Surrogate-model predictions

When Fe on Zn's site next to Si on O's site in wurtzite ZnO (P63mc) is calculated with ML-estimated hybrid DFT (HSE06), the E_bind (Fermi level at the conduction band minimum, positive means attraction) is 0.72 eV.